Calculated results with some random noise added

Crystal, Case, Functional, Remark, Binding energy (positive if they attract) (C_O(-2) + Sn_Hf(-2) → C_O–Sn_Hf(-4)) [eV]
m-HfO2, C on O's site next to Sn on Hf's site, approximate HSE06, some electrons of C_O–Sn_Hf(-4) may be the host's own, -0.76